Surrogate-model predictions

crystal, functional, remark, W_sep [J/m^2]
Ce(001) on TiO2-ended BaTiO3(001) (cubic perovskite structure), ML-predicted r²SCAN+rVV10, this method failed a lab check: a work of adhesion's change between two substrates, 2.84
Cmcm FeAl6(001) on I4/m Hf5Te4(110), ML-predicted r²SCAN+rVV10, -, 1.27
tetragonal Rb2HgO2(110) on a tetragonal KInTe2(100) substrate, ML-predicted r²SCAN+rVV10, -, 0.24
cubic Co2MnSi(111) on a tetragonal K2PdCl4(100) substrate, ML-predicted r²SCAN+rVV10, this method failed a lab check: work of separation, 0.96
pyrite-type PdSb2(100) on a cubic RbCaF3(110) substrate, ML-predicted r²SCAN+rVV10, this method failed a lab check: work of separation, 0.34
hexagonal TlInS2(0001) on a tetragonal BaS3(101) substrate, ML-predicted r²SCAN+rVV10, -, 0.39
tetragonal TiAl3(001) on a cubic LaMg2(100) substrate, ML-predicted r²SCAN+rVV10, -, 2.31
Pt(001) on MgCO3(10−14), ML-predicted r²SCAN+rVV10, this method failed a lab check: a work of adhesion's change between two substrates, 0.61
cubic YPd3(110) on a hexagonal InN(11-20) substrate, ML-predicted r²SCAN+rVV10, this method failed a lab check: work of separation, 2.25
cubic ZrRh3(111) on a monoclinic NbTe2(20-1) substrate, ML-predicted r²SCAN+rVV10, -, 2.05
Tl(0001) on TaN-ended TaN(10−11) (tungsten carbide structure), ML-predicted r²SCAN+rVV10, "this method has passed no lab check, and failed one on pairs that react", 1.55
P42/mnm CrO2(110) on Fm-3m Pb(111), ML-predicted r²SCAN+rVV10, -, 1.11
Pm-3m VTc(110) on Fd-3m Si(110), ML-predicted r²SCAN+rVV10, this method failed a lab check: work of separation, 4.11
CuAu(101) on NaF(110), ML-predicted r²SCAN+rVV10, this method failed a lab check: a work of adhesion's change between two substrates, 0.6
tetragonal MoSi2(101) on an orthorhombic Sr2Ge(001) substrate, ML-predicted r²SCAN+rVV10, this method failed a lab check: work of separation, 1.79
I4/m Ti4O5(001) on I4/m Nb4N5(100), ML-predicted r²SCAN+rVV10, -, 2.36
antifluorite Rh2P(100) on an orthorhombic RuSb2(010) substrate, ML-predicted r²SCAN+rVV10, this method failed a lab check: work of separation, 3
hexagonal Sc5Si3(10-10) on a tetragonal CuAlS2(101) substrate, ML-predicted r²SCAN+rVV10, this method failed a lab check: work of separation, 2.05
cubic ZnSe(111)B on a rhombohedral KErTe2(0001) substrate, ML-predicted r²SCAN+rVV10, -, 0.61
hexagonal K3Sb(0001) on a trigonal HfS2(0001) substrate, ML-predicted r²SCAN+rVV10, -, 0.54
orthorhombic Y4C5(010) on a hexagonal TaS2(0001) substrate, ML-predicted r²SCAN+rVV10, -, 2.04
Y(0001) on Ta2O5(100), ML-predicted r²SCAN+rVV10, this method failed a lab check: a work of adhesion's change between two substrates, 2.42
WC-type MoP(10-10) on a tetragonal Ti4O5(001) substrate, ML-predicted r²SCAN+rVV10, -, 2.5
monoclinic Ni3Sn4(001) on an emplectite BiCuS2(001) substrate, ML-predicted r²SCAN+rVV10, this method failed a lab check: work of separation, 1.07